# Machine-learning estimates for known or invented materials (not simulated directly)

ML-DFT-HSE06 run on tetragonal Ce4ZrO10 [P4, #75] finished: predicted bandgap = 3.45 eV
ML-DFT-r2SCAN run on (Ce,Zr)O_x-inserted amorphous SiO2/HfO2 (inserted cations: 75% Ce, 25% Zr) (remark: a learned potential made the glass; this method failed a lab check; the HfO2 is largely crystalline) finished: change in threshold voltage = -0.440 V
ML-r2SCAN+U run on monoclinic Sr4ZrTaTiIO12 [C2/m, #12] (remark: without LO-TO splitting) finished: highest Γ-point phonon frequency = 851 cm^-1
ML-DFT-r2SCAN run on cubic TaCoSn (111) [F-43m, #216] finished: surface energy = 2.30 J/m²
ML-r2SCAN+rVV10 with HSE06 band edges run on Fm-3m Ni(110) on P-3m1 La2O3(01-11) (remark: this method failed a lab check) finished: n-type SBH = 1.96 eV
ML-DFT-r2SCAN run on tetragonal CaSnSb2 [P4/nmm, #129] finished: predicted bandgap = 0.00 eV
ML-r2SCAN+rVV10 run on monolayer MoSSe (S side down) on RuAl(110) finished: unrelaxed separation energy per unit area = 1.64 J/m²
ML-r2SCAN+rVV10 run on Cs2MoS4 [Pnma], (101) surface, from the bulk band edges finished: IP = 5.62 eV
ML-DFT-HSE06 run on monoclinic AlVSiBO6 [P2_1/c, #14], Pt_Si (remark: further charges may be stable) finished: (0/-) acceptor level above the valence band = 1.69 eV
ML-DFT-HSE06 run on KP3 [R3], (10-11) surface, from the bulk band edges finished: IP = 4.38 eV
ML-r2SCAN+rVV10 with HSE06 band edges run on NiAl(110) on LaOCl(001) (matlockite structure) finished: n-type SBH = 2.30 eV
ML-DFT-HSE06 run on CaBiTaO5 [P21/c] finished: predicted bandgap = 4.50 eV